# Properties predicted by machine learning for materials that may not exist

formula	symmetry	functional	result
Ca4MgS5	Immm	ML-r2SCAN	average linear thermal expansion coefficient at room temperature 15 ppm/°C
B4 Zr3	Immm	ML-r2SCAN	average linear thermal expansion coefficient at room temperature 6 ppm/°C
Hf2 Se1	Pnnm	ML-r2SCAN, quasi-harmonic to first order	r²SCAN orientation-averaged coefficient of linear thermal expansion at room temperature 9 ppm/°C
ordered In₀.₁₂₅Sc₀.₈₇₅N	Cm	ML-r2SCAN	average linear thermal expansion coefficient at room temperature 8 ppm/°C